Estimated by a model fitted to DFT

Calculations on the 1NN complex of the Co_i defect with N occupying one O site in monoclinic HfO2 with ML-predicted HSE06 (remark: shallow levels aren't counted) yield a location of ε(-1/-2) above the valence band edge of 5.27 eV.
With ML-estimated HSE06, we obtain for a single Sn atom replacing Si and a single Y atom replacing Si side by side in α-quartz SiO2 a binding energy (positive if they attract) (Fermi level at mid-gap) of -0.08 eV.
With surrogate HSE06, we obtain for Li on Zr's site next to Sc on Hf's site in Hf0.5Zr0.5O2 in hafnia's polar orthorhombic form, with Hf and Zr in alternate (001) planes (remark: shallow levels aren't counted) an energy of the -1/-2 transition below the conduction band bottom of 4.12 eV.
Calculations on Bi migration by the vacancy mechanism in SiC [F-43m] (3C, on Si's site, paired with a vacancy of Si, charge -2) with ML-estimated HSE06 yield a migration enthalpy of 4.29 eV.
Calculations on a complex of a Ni_Si substitution and a Mn atom at an interstitial site in silicon with surrogate HSE06 yield a binding energy (positive if they attract) (Ni_Si(-1) + Mn_i(0) → Ni_Si–Mn_i(-1)) of 1.37 eV.